Surrogate-model predictions

4H SiC (0001)B/orthorhombic OsP2 (001) interface / surrogate r2SCAN+rVV10 / ideal work of separation 4.08 J/m2
orthorhombic Y3Ge5 (010)/hexagonal BaAg5 (11-21) interface / surrogate r2SCAN+rVV10 / ideal work of separation 1.54 J/m2